Approximate values from a learned model (not calculations):

Compound; Method; n-type Schottky barrier [eV]
interface between Ni(111) and litharge-structured SnO(001); ML-r²SCAN+rVV10 with HSE06 band edges; -0.2
interface between Pd(001) and rock salt-structured KCl(001); ML-r²SCAN+rVV10 with HSE06 band edges; 2.8
interface between Fe(110) and scheelite-structured CaMoO₄(001); ML-r²SCAN+rVV10 with HSE06 band edges; 0.7
interface between Bi(0001) and BaO-terminated cubic perovskite-structured BaSnO₃(001); ML-r²SCAN+rVV10 with HSE06 band edges; 0.4